Estimates, from a fitted model

Columns: ML-estimated volume modulus [GPa]; ML-estimated isotropic shear modulus [GPa]; ML-estimated thermal conductivity [W/(cm K)]; ML-estimated hardness H [GPa]; ML-estimated melting point [K]
Ne0.8Tb0.2: 6.1 4.9 0.079 0.92 150
hexagonal ZnAg2C4N4 (P6222): 19.5 7.6 0.0111 1.83 550
Ni2Mo3C0.89N0.11: 320 130 0.119 11.4 1800
AlSi3HO8: 65 40 0.0310 8.7 1300
cubic Sr0.12Al1.782Mn2.43Fe0.47V0.198Si3O12 (Ia-3d): 172 90 0.0426 14.3 1700
NbCo12: 186 80 0.323 4.36 1600
CeTiO4: 190 72 0.054 9.2 2100
P63 AgGaSiO4: 83 27 0.0184 6.0 1300
P3F5: 10.3 6.3 0.0269 1.96 300
LuNi2B2: 172 77 0.288 11.8 1800
K0.46Na1.54MgC2O6: 63 34 0.0244 2.95 1000
CsK2H3: 11.8 9 0.0211 0.87 750
RhSe4: 61 36 0.0349 3.25 1000
Al0.5Sm1.5O3: 146 65 0.0277 9.3 2400
Os0.25Ru0.75: 344 220 0.96 4.57 2600
Zn3Cr2(GeO4)3: 174 74 0.0377 11.1 1800